Approximate values: calculated results with some random noise added.

Q: What is the approximate hybrid DFT (HSE06) pair binding energy (> 0 is attractive) for E_F = E_v + E_g/2 for the N_O–F_O center in HZO (Pc, ordered alloy)? A: -0.01 eV.
We report the approximate DFT (r2SCAN) GB segregation energy at the energetically preferred site for thallium in copper at 650 K as about -1.3 eV.
Estimated pair binding energy (> 0 is attractive) for (Li_Zn-Vac_Ga)[0] formed from Li_Zn[0] + Vac_Ga[0] for the Vac_Ga–Li_Zn center in IGZO (P2/m, ordered alloy) (remark: Li_Zn–v_Ga(0) can rearrange into a lower defect; Li_Zn–v_Ga can rearrange into a lower defect; the host may rearrange around v_Ga(0); v_Ga can rearrange into a lower defect) (approximate hybrid DFT (HSE06)): 1.44 eV.
Approximate DFT (r2SCAN) energy of the highest-lying transition state in which the impurity atom moves for migration of the P_Ge–Vac_Ge pair in diamond-cubic germanium (1- charge state) (remark: At the lowest form or the saddle a carrier is only weakly bound, and spreads over much of the supercell): about 1.56 eV.
Based on approximate DFT (r2SCAN), the shift in band alignment of germanium with respect to Si0.25Ge0.75 for the O interstitial at the interface between the Ge layer and the underlying Si0.25Ge0.75(001) (2D concentration of 0.79×10¹⁴ atoms per cm²) (remark: the alloy is an ordered stand-in) is estimated at about 0.0 eV.
Modelling P_Ge or P_Si at the Ge/Si(110) interface (2D concentration of 1.59×10¹⁴ atoms per cm²) with approximate DFT (r2SCAN), one finds that the interfacial segregation energy (Si bulk reference) is 0.11 eV.
Applied to substitutional Sn on Ge or Si sites at the Ge/Si0.25Ge0.75(001) interface (2D concentration of 0.79×10¹⁴ atoms per cm²) (remark: the alloy is an ordered stand-in), approximate DFT (r2SCAN) gives the energy of segregation to the interface from within Si0.25Ge0.75 as about -0.1 eV.
We consider Sn for Si in plane 4 (site 2, with 4 Si as neighbours) at a contact of amorphous Ti0.33(Si,Ge)0.67 on Si0.5Ge0.5, sample 3, for which the approximate HSE06 + SOC change in n-type Schottky barrier height is about 0.03 eV.
At the approximate hybrid DFT (HSE06) level, the pair binding energy (> 0 is attractive) for p-type limit, E_F = E_v for the Zr_Al–S_N center in wurtzite aluminum nitride (P63mc) is -0.64 eV.
The approximate hybrid DFT (HSE06) functional places the metastable (2-/-) thermodynamic transition level below the conduction band edge for the Vac_Hf–S_O center in m-hafnium oxide (remark: S_O–v_Hf can rearrange into a lower defect) at about 3.32 eV.
At the approximate DFT (r2SCAN) level, the single-vacancy formation energy for migration of the Cu_Ta–Vac_Ta pair in bcc tantalum is about 2.6 eV.
Note that the approximate hybrid DFT (HSE06) pair binding energy (> 0 is attractive) for neutral pair from neutral constituents for the complex formed by vanadium on the Si site and Be on the Si site in 4H-silicon carbide is about 1.13 eV.
The approximate hybrid DFT (HSE06) number for the metastable (3+/4+) thermodynamic transition level below the conduction band edge of N on O's site next to N on O's site in anatase TiO2 (I41/amd) (remark: a level of N_O–N_O may be missing) is 0.68 eV.
[approximate DFT (r2SCAN)] The (-/0) thermodynamic transition level above the valence band edge for the H_i–Ti_Si center in β-silicon nitride is about 1.74 eV.
Based on approximate HSE06 + SOC, the band offset VBM(first layer) − VBM(second layer) for the junction between Al0.125Ga0.875As0.125Sb0.875 and Al0.625Ga0.375As0.6875Sb0.3125 grown on InP(110) is estimated at 0.45 eV.
